formula, method, result
TiIr3(111) [Pm-3m] on CaAg(010) [Cmcm], ML-r2SCAN+rVV10, work function of TiIr3 minus that of CaAg 2.3 eV
WN(0001) [P-6m2] on Sb(0001) [R-3m], ML-r2SCAN+rVV10, work function of WN minus that of Sb 1.0 eV
P63/mmc VP(10-10) on P63/mmc Tl(10-11), ML-r2SCAN+rVV10, work function of VP minus that of Tl 1.3 eV
In(001) [I4/mmm] on TiSi(110) [Pnma], ML-r2SCAN+rVV10, work function of In minus that of TiSi -0.1 eV
Ir3Si(001) [I4/mcm] on Mo2B(001) [I4/mcm], ML-r2SCAN+rVV10, work function of Ir3Si minus that of Mo2B 0.3 eV
P63/mmc Os(10-10) on Pm-3n Nb3Au(110), ML-r2SCAN+rVV10, work function of Os minus that of Nb3Au 1.0 eV
"I4/mcm Hf2Ge(211) on Fd-3m TiW(111) [bcc (111)], fit 2", ML-r2SCAN+rVV10, work function of Hf2Ge minus that of TiW 0.5 eV
Ti2AlC(0001) [P63/mmc] on Fe(110) [Im-3m], ML-r2SCAN+rVV10, work function of Ti2AlC minus that of Fe -0.2 eV
Fm-3m Ag(111) on Fd-3m NdMg2(100), ML-r2SCAN+rVV10, work function of Ag minus that of NdMg2 1.3 eV
Pm-3m TbZn(110) on I4/mmm Pt2Si(112), ML-r2SCAN+rVV10, work function of TbZn minus that of Pt2Si -1.7 eV
Fm-3m Au(111) on Pm-3m MgAg(100), ML-r2SCAN+rVV10, work function of Au minus that of MgAg 1.4 eV
Pd3Sn(100) [Pm-3m] on Ni3N(10-11) [P6322], ML-r2SCAN+rVV10, work function of Pd3Sn minus that of Ni3N 0.3 eV
AuSn4(010) [Ccce] on Pd2Si(10-10) [P-62m], ML-r2SCAN+rVV10, work function of AuSn4 minus that of Pd2Si -0.4 eV
LaRh(010) [Cmcm] on TiO(20-1) [C2/m], ML-r2SCAN+rVV10, work function of LaRh minus that of TiO 0.0 eV
"Pd2B(101) [Pnnm] on TiSi2(010) [Fddd], fit 3", ML-r2SCAN+rVV10, work function of Pd2B minus that of TiSi2 0.7 eV
Al(110) [Fm-3m] on ZrB2(10-11) [P6/mmm], ML-r2SCAN+rVV10, work function of Al minus that of ZrB2 0.0 eV